A machine-learned model estimated all of the following values to approximate the stated functional; they are not calculations or measurements. Some random noise has been added.

The table lists the surrogate HSE06 hybrid DFT pair binding energy for neutral defects (energy released on pairing) for Sn on Ga's site next to Ta on Ga's site in β-Ga2O3 (C2/m) as -0.7 eV.
Entry for a V_{C}-Mn_{Si} pair in 3C-silicon carbide (F-43m, no. 216): surrogate HSE06 hybrid DFT pairing energy (neutral defects, energy cost of separating the pair) = 2.17 eV.
As for Se on O's site next to interstitial Cl in α-Al2O3 (R-3c), the pairing energy (isolated defects minus complex) for neutral pair from neutral constituents with surrogate HSE06 hybrid DFT comes out at 0.9 eV.
Surrogate HSE06 hybrid DFT | the Naᵢ-P(O) complex in zircon-type ZrSiO₄ | complex binding energy (neutral defects, > 0 is attractive) | 3.7 eV
Question: For a complex of the Nb interstitial and Cl at a substitutional site (Nb_i–Cl_C) in diamond (C), what is the pairing energy (neutral defects, energy released on pairing) in surrogate HSE06 hybrid DFT? Answer: 3.8 eV.
The predicted binding energy Eb for neutral pair from neutral constituents (positive = bound) for a vacancy of F next to As on F's site in CaF2 (Fm-3m), using surrogate HSE06 hybrid DFT, is about 3.4 eV.
Here the binding energy (positive if they attract) (between neutral defects) for Hf on Al's site next to Ni on Al's site in theta-Al2O3 (C2/m) is given by surrogate HSE06 hybrid DFT as 0.37 eV.
Turning to a nearest-neighbor Scᵢ–As_N pair in sinoite (Si₂N₂O), the surrogate HSE06 hybrid DFT association energy (neutral pair from neutral constituents, > 0 is attractive) amounts to 0.48 eV.
The predicted binding energy (positive if they attract) (between neutral defects) for Sb on O's site next to interstitial Ti in alpha-SnO (P4/nmm), using surrogate HSE06 hybrid DFT, is 0.82 eV.
